Crystal & Symmetry & Case & Theory & Remark & Result \\
\hline
triclinic C₁₇H₁₈N₂OS & P1̄ & - & ML-r2SCAN+rVV10 & - & bulk elastic modulus 12.1 GPa \\
tetragonal LuO₄N & I4̄ & - & ML-r2SCAN+rVV10 & - & ε(0) 5.04 \\
tetragonal AlHg₂CuSe₄ & I4̄ & Nb incorporated on the Hg sublattice (NbHg) & ML-DFT-HSE06 & further charges may be stable & transition level ε(0/1-) measured from the VBM 1.25 eV \\
triclinic H₃₀PbC₂₅N₂O₈ & P1̄ & - & ML-r2SCAN+rVV10 & - & predicted energy gap 2.92 eV \\